Predictions of a model fitted to DFT for real and hypothetical materials (not first-principles results).

ML-r2SCAN, quasi-harmonic to first order run on ZrSn2O6 (Pbcn) finished: direction-averaged linear expansion coefficient αL(300 K) computed with the r2SCAN functional = 3.6 ppm/K